# Properties predicted by machine learning for real and hypothetical materials (not calculations)

ML-r2SCAN+rVV10 run on BaMgGe3 (Pmn21) finished: R at the reflectance dip = 43.0 %
ML-DFT-r2SCAN run on cubic Ba₃SrYNbZn (F4̄3m) finished: Fermi-surface rms average of v_F = 2.48 ×10⁵ m/s
ML-DFT-r2SCAN run on rhombohedral IrPdS₃ (R3̄) finished: volumetric mass density = 7.53 g cm⁻³
ML-DFT-HSE06 run on orthorhombic BaB₂Se₄ (Cccm), fluorine at the selenium position (remark: further charges may be stable) finished: trap depth E_c − E_t (+/0) = 0.49 eV
ML-DFT-r2SCAN run on orthorhombic Be₂₆Si₃P₁₆ (C222) finished: E_form (SOC) = -0.31 eV/atom
ML-DFT-r2SCAN run on monoclinic Sc₄Cu₅Ge₃ (Cm) finished: Fermi-surface rms average of v_F = 3.66 ×10⁵ m/s
ML-DFT-r2SCAN run on orthorhombic magnesium germanium nitride (MgGeN₂) (Pna2₁), (010) surface plane, from the bulk band edges finished: electron affinity = 2.50 eV
ML-r2SCAN+rVV10 and r2SCAN run on orthorhombic BaPdCa₂S₄ (Imma) finished: binding energy of the electron polaron = 56 meV